BaCuAs2O7 in P21/c
functional: ML-r²SCAN and HSE06
electronic permittivity: 3.04

ordered Ni2Mo1.5W1.5O12 in C2/c
functional: ML-r²SCAN+U and HSE06
electronic permittivity: 3.78

perovskite CrTlO3
functional: ML-HSE06 hybrid DFT
electronic permittivity: 6.41

GeTeS in Cc
functional: ML-r2SCAN meta-GGA
electronic permittivity by r2SCAN: 7.51

CsO3 (cesium ozonide) in P21/c
functional: ML-HSE06 hybrid DFT
electronic permittivity: 2.37

Be2MgSe3 in P1
functional: ML-HSEsol
electronic permittivity: 5.15

Li2PdP2O7 in Imma
functional: ML-HSE06 hybrid DFT
electronic permittivity: 2.68

TiGa2O5 in P1
functional: ML-r2SCAN meta-GGA
electronic permittivity: 4.44

RhCo4In3O12 in R3m
functional: ML-HSE06 hybrid DFT
electronic permittivity: 5.80

Si2Sn3Pt3Se7 in I4/m
functional: ML-r2SCAN meta-GGA
electronic permittivity: 14.8

BiAg3Se3 in P213
functional: ML-r2SCAN meta-GGA
electronic permittivity by r2SCAN: 11.8

HgSrSiS4 in R3c
functional: ML-r2SCAN meta-GGA
electronic permittivity by r2SCAN: 5.37

ordered Hg0.5Zn0.5O in C2/c
functional: ML-r2SCAN meta-GGA
electronic permittivity: 5.18

Ge2Te3 in P-1
functional: ML-r2SCAN meta-GGA
electronic permittivity by r2SCAN: 8.5

CrAlAmLi5S2O5 in C2/m
functional: ML-HSE06 hybrid DFT
electronic permittivity: 4.18

AgInAlLiTe4 in C2
functional: ML-r2SCAN meta-GGA
electronic permittivity: 7.10